# Learned estimates of DFT results

According to ML-r²SCAN, YSmNiPt (No. 216) has a theoretical density of 9.9 g/cm3.

According to ML-r²SCAN, GdAlTeO6 (No. 163) (absolute temperature 300 K) has a percentage contribution of four-phonon processes to the scattering of heat-carrying phonons of 2.84.

According to ML-r2SCAN+rVV10, V2GeS5 (No. 12) has a total DOS at the Fermi energy of 0.202 per eV per atom.

At the ML-r²SCAN level, CaMg2TeO6 (R3) shows a phonon zero-point energy EZP of 72.1 meV atom⁻¹.

At the ML-r²SCAN level, Sc2Pa5Ga3O20 (No. 146) shows an electron mass m* in the basal (ab) plane of 23.5 mₑ.

According to ML-r²SCAN, Te5Ge3Co (P63/mcm) has an elastic constant C44 of 13.6 GPa.

At the ML-r²SCAN level, ScOIn (C2/m) (remark: probably metallic, and in good metals electrons carry most of the heat) shows a κL,min of 0.749 W m⁻¹ K⁻¹.

At the ML-r2SCAN+U level, Ba2V3O8(OH) (P21/m) shows a first-order pressure coefficient of the electronic gap of -7 meV/GPa.

According to ML-r²SCAN, CaY2Ti (Immm) has an imaginary part of the dielectric constant due to interband transitions at 5 eV of 3.43.

At the ML-r²SCAN level, ZrRuZn4 (F-43m) shows a predicted band gap volume deformation potential of -0.34 eV.

According to ML-r²SCAN, TiCrInCu5Si (P-62m) has an imaginary part of the dielectric constant due to interband transitions at 5 eV of 8.9.

According to ML-r2SCAN+U, La2MgMnO6 (No. 194) has a μ_0M_s of 0.001 T.

At the ML-r2SCAN+U level, TaPd2O4 (I41/a) shows a vibrational contribution to the free energy at 600 K of -56 meV atom⁻¹.

According to ML-r2SCAN+rVV10 with HSE06 band edges, the hexagonal WN (0001)/rhombohedral CaSnO3 (0001) contact (remark: this method failed a lab check) has a hole injection barrier of 4.27 eV.

At the ML-r²SCAN level, Ca2Y6Th4Cu3Sb5 (No. 8) shows a spin polarisation at the Fermi level of -2 %.

According to ML-r2SCAN+rVV10, Ir22H32N2NiO10 (No. 1) has a μ_0M_s of 0.016 T.